A fitted model's guesses

[ML-r²SCAN] Mo (Im-3m), dilute N solute: heat of solution from its element = 1.23 eV
[ML-r²SCAN] amorphous Fe–Si–B–H (16 at.% Fe, 21 at.% Si, 55 at.% B and 8 at.% H, mass density 2.817 g cm⁻³) (remark: a learned potential made the glass): static dielectric constant = 19.6
[ML-r²SCAN] monoclinic Ca3La4O9 (Cc, monoclinic): static dielectric constant = 29.3
[ML-r2SCAN+rVV10 with HSE06 band edges] Sc (0001) on an YF3 (001) substrate: electron barrier = 2.70 eV
[ML-r²SCAN] monoclinic ScHf3V8 (Cm, monoclinic): plasma frequency = 1.93 eV
[ML-r²SCAN] Be3MgO4 (Cmmm), (201) surface: surface energy = 0.97 J/m2
[ML-r²SCAN] monoclinic YScMn2Si2C(22-3) slab (Cm, monoclinic): surface energy = 1.67 J/m2
[ML-r2SCAN+rVV10] orthorhombic KBaI3(130) slab (Cmcm, orthorhombic): surface energy = 0.24 J/m2
[ML-r2SCAN+rVV10] amorphous As19Te62S19 (remark: a learned potential made the glass): formation energy = 0.09 eV/atom
[ML-r2SCAN+rVV10] amorphous AlPNaOx (Al:P:Na = 52:25:23) (remark: a learned potential made the glass): density = 2.61 g/cm³
[ML-r2SCANh] UMo4Te11O48 (P-1): estimated band gap = 2.85 eV
[ML-r2SCAN+rVV10] monoclinic As2O5 (C2/m, monoclinic), neutral point defect Va_As, As-rich: formation energy = 8.65 eV